Neural-network predictions (not first-principles results):

ML-DFT-r2SCAN run on a-Sb-Se-Te (38 at.% Se and 16 at.% Te, balance Sb) (remark: a learned potential made the glass) finished: static k value = 37.1
ML-DFT-r2SCAN run on a-S-Y-Se (15 at.% Y and 9 at.% Se, balance S) (remark: a learned potential made the glass) finished: static k value = 8.8
ML-DFT-r2SCAN run on amorphous tungsten lanthanum titanium oxide (W0.4La0.33Ti0.27O2.235) (remark: a learned potential made the glass) finished: static k value = 17.5
ML-DFT-r2SCAN run on amorphous magnesium silicon aluminum gallium oxide (Mg0.36Si0.3Al0.28Ga0.06O1.47) (remark: a learned potential made the glass) finished: static k value = 7.7
ML-DFT-r2SCAN run on a-Ge-S-Te (19 at.% S and 19 at.% Te, balance Ge) (remark: a learned potential made the glass) finished: static k value = 24.9
ML-DFT-r2SCAN run on amorphous La75Zr14Si11 oxide (remark: a learned potential made the glass) finished: static k value = 23.9
ML-DFT-r2SCAN run on a-S-Se-Si (18 at.% Se and 13 at.% Si, balance S) (remark: a learned potential made the glass) finished: static k value = 4.96
ML-DFT-r2SCAN run on amorphous zinc indium gallium silicon oxide (Zn0.67In0.15Ga0.11Si0.07O1.2) (remark: a learned potential made the glass) finished: static k value = 12.4
ML-DFT-r2SCAN run on a-Si0.589N0.411:H (10 at.% H, mass density 2.543 g cm⁻³) (remark: a learned potential made the glass) finished: static k value = 10.8
ML-DFT-r2SCAN run on amorphous Zn46In45C9 oxide (remark: a learned potential made the glass) finished: static k value = 14.3
ML-DFT-r2SCAN run on amorphous Hf62Nb30Bi8 oxide (remark: a learned potential made the glass) finished: static k value = 20.8
ML-DFT-r2SCAN run on amorphous zirconium aluminum calcium oxide (Zr0.35Al0.34Ca0.31O1.52) (remark: a learned potential made the glass) finished: static k value = 14.8
ML-DFT-r2SCAN run on a-Pt-H-N (29 at.% H and 13 at.% N, balance Pt, mass density 2.004 g cm⁻³) (remark: a learned potential made the glass) finished: static k value = 15.3
ML-DFT-r2SCAN run on amorphous Te38Ga5Si57 (remark: a learned potential made the glass) finished: static k value = 13.1
ML-DFT-r2SCAN run on amorphous Bi42Te30Zr28 oxide (remark: a learned potential made the glass) finished: static k value = 22.1
ML-DFT-r2SCAN run on amorphous tellurium bismuth zirconium lanthanum oxide (Te0.35Bi0.31Zr0.25La0.09O1.8) (remark: a learned potential made the glass) finished: static k value = 21.0